## BiSc15In32O72 (space group P3)
ML-r2SCANh results
low-frequency dielectric constant: 17

## Nb2Te4O17 (space group P-1)
ML-r2SCAN results
low-frequency dielectric constant: 20